Machine-learning estimates, not calculations

Q: What does surrogate r2SCAN give for C on the O site paired with a O vacancy in the -2 charge state in HfO2 (monoclinic)?
A: The rate-limiting migration barrier is 3.32 eV.

Q: What does estimated HSE06 give for the Cl_Si-K_i pair in 4H-SiC (remark: shallow levels aren't counted)?
A: The thermodynamic +3/+2 level above the valence band is 0.6 eV.

Q: What does ML-predicted HSE06 give for a complex of a single P atom replacing Al and a single Sn atom replacing Al at nearest-neighbour separation in α-Al2O3 (remark: shallow levels aren't counted)?
A: The position of the +1/-1 level above the VBM is 5.46 eV.